Estimated by a model fitted to DFT

Crystal; Space group; Case; Functional; Remark; Result
alpha-quartz silicon dioxide; -; nitrogen–carbon defect pair (N_O–C_i); ML-predicted DFT-HSE06; -; binding energy (positive if they attract) (Fermi level at the valence band's top) 1.37 eV
wurtzite gallium(III) nitride; -; beryllium–nitrogen defect pair (Be_Ga–N_i); surrogate DFT-HSE06; -; binding energy (positive if they attract) (Fermi level at the conduction band's bottom) 0.34 eV
monoclinic zirconium oxide; P21/c; beryllium–niobium defect pair (BeZr–NbZr); ML-estimated DFT-HSE06; shallow levels aren't counted; transition level above valence band (+1/-1) 1.23 eV
Al2O3; C2/m; Ge migration by the interstitial mechanism, θ-phase, charge -2; estimated DFT-HSE06; -; migration barrier 0.66 eV
3C-silicon carbide; -; boron–tin defect pair (BSi–SnSi); estimated DFT-HSE06; shallow levels aren't counted; transition level above valence band (0/-1) 0.48 eV
diamond cubic silicon; -; calcium–gallium defect pair (CaSi–GaSi); ML-predicted DFT-HSE06; shallow levels aren't counted; transition level above valence band (+1/0) 0.18 eV
beta-silicon nitride; -; tin–zirconium defect pair (SnSi–ZrSi); estimated DFT-HSE06; shallow levels aren't counted; transition level above valence band (+1/0) 0 eV
zinc-blende InP; F-43m; Si on In's site next to W on In's site; estimated DFT-HSE06; -; binding energy (positive if they attract) (Si_In(+1) + W_In(+2) → Si_In–W_In(+3)) -0.45 eV
rutile titania; -; copper–manganese defect pair (Cu_i–Mn_i); surrogate DFT-HSE06; -; binding energy (positive if they attract) (between neutral defects) 0.39 eV
cubic scandium(III) oxide; -; iron–iron defect pair (Fe_Sc–Fe_i); surrogate DFT-HSE06; -; binding energy (positive if they attract) (between neutral defects) 1.93 eV
HfZrO4; Pc; Ti on Hf's site next to Zn on Hf's site, an ordered alloy; estimated DFT-HSE06; -; binding energy (positive if they attract) (between neutral defects) 0.4 eV
cubic yttrium(III) oxide; -; carbon–nickel defect pair (CY–NiY); surrogate DFT-HSE06; shallow levels aren't counted; transition level above valence band (-5/-6) 5.42 eV
m-hafnium dioxide; -; defect pair of substitutional tungsten on the hafnium site and vanadium at an interstitial site; estimated DFT-HSE06; -; binding energy (positive if they attract) (Fermi level at the conduction band's bottom) 0.89 eV
β-gallia; -; diffusion of interstitial nitrogen, q=-1; ML-DFT-r2SCAN; -; migration barrier 1.3 eV
zinc-blende GaAs; F-43m; Ba on Ga's site next to Y on Ga's site; surrogate DFT-HSE06; -; binding energy (positive if they attract) (between neutral defects) 0.06 eV
hexagonal La2O3; P-3m1; Al on La's site next to Ta on La's site; ML-predicted DFT-HSE06; shallow levels aren't counted; transition level above valence band (+3/+2) 0.4 eV
rutile stannic oxide; -; diffusion of interstitial nitrogen, q=-1; ML-estimated DFT-r2SCAN; -; migration barrier 1.32 eV
rhombohedral LaAlO3; R-3c; Ca on La's site next to Hf on Al's site; estimated DFT-HSE06; -; binding energy (positive if they attract) (Ca_La(+1) + Hf_Al(+1) → Ca_La–Hf_Al(+2)) 0.06 eV
diamond (carbon); -; nitrogen–titanium defect pair (NC–TiC); ML-DFT-HSE06; shallow levels aren't counted; transition level above valence band (0/-1) 4.08 eV
rutile germanium oxide; -; arsenic–tin defect pair (AsGe–SnGe); ML-DFT-HSE06; shallow levels aren't counted; transition level above valence band (+1/-1) 3.62 eV
bromellite (beryllia); -; boron–sodium defect pair (B_Be–Na_i); surrogate DFT-HSE06; shallow levels aren't counted; transition level above valence band (0/-2) 7.41 eV
2H-molybdenum(IV) sulfide; P63/mmc; zinc–hydrogen defect pair (Zn_Mo–H_i); ML-predicted DFT-HSE06; shallow levels aren't counted; transition level above valence band (-1/-2) 1.07 eV
IGZO; P2/m; magnesium–oxygen defect pair (Mg_Zn–O_i), an ordered alloy; ML-estimated DFT-HSE06; -; binding energy (positive if they attract) (Mg_Zn(0) + O_i(+1) + h⁺ → Mg_Zn–O_i(+2)) 0.29 eV
hafnium orthosilicate; I41/amd; rhenium–scandium defect pair (ReHf–ScHf); estimated DFT-HSE06; shallow levels aren't counted; transition level above valence band (+2/+1) 2.07 eV